{"compound": "R-3m SrCN2(01-12) covered by Ima2 Ba2In2O5(100)", "method": "ML-r2SCAN+rVV10 with HSE06 band edges", "band offset VBM(Ba2In2O5) − VBM(SrCN2) [eV]": 0.6}
{"compound": "In2VO4(PO4)", "space_group": "Amm2", "method": "ML-r2SCAN", "electronic dielectric constant": 3.5}
{"compound": "film of Pm-3m ScRh3(100) on Cmc2_1 Sr2Nb2O7(010)", "method": "ML-r2SCAN+rVV10", "remark": "this method failed a lab check", "separation work [J/m^2]": 1.5}
{"compound": "TiN(001)–Ta-ended TaB2(0001) interface", "method": "ML-r2SCAN+rVV10", "remark": "this method failed a lab check", "ideal work of separation (W_sep) [J/m^2]": 3.1}
{"compound": "monoclinic Ba14Lu3Zn7Ni14Pd", "space_group": "C2", "method": "ML-HSE06", "estimated band gap [eV]": 0.0}
{"compound": "orthorhombic SrMgF4 (strontium magnesium tetrafluoride)", "space_group": "Cmc2_1", "method": "ML-r2SCAN+rVV10", "bulk modulus [GPa]": 73}
{"compound": "KTaO3/SrHf0.5Ti0.5O3 heterostructure grown on NaTaO3(001)", "method": "an ML model of a dielectric-dependent hybrid+SOC", "remark": "this method failed a lab check", "band offset VBM(KTaO3) − VBM(SrHf0.5Ti0.5O3) [eV]": -0.1}
{"compound": "In(101) on SnO2(100) (rutile structure)", "method": "ML-r2SCAN+rVV10 with HSE06 band edges", "Schottky barrier Φn [eV]": -0.7}
{"compound": "La", "space_group": "P63/mmc", "system": "dilute Ba solute", "method": "ML-r2SCAN", "enthalpy of dissolution of the solute from its elemental form [eV]": 0.5}
{"compound": "tetragonal CaMgO2 (calcium magnesium dioxide)", "space_group": "P4/mmm", "system": "Ca-on-Mg antisite, growth conditions giving the lowest defect formation energy", "method": "ML-r2SCAN with HSE06 band edges", "remark": "further charges may be stable", "energy of defect formation with the Fermi level at the gap centre [eV]": 0.0}
{"compound": "cubic InSc3O6", "space_group": "Ia-3", "system": "(1 1 1) face", "method": "ML-r2SCAN", "valence band maximum below the vacuum level [eV]": 6.4}
{"compound": "LaOsSi", "space_group": "P4/nmm", "system": "(103) surface", "method": "ML-r2SCAN", "E_vac − EF [eV]": 3.4}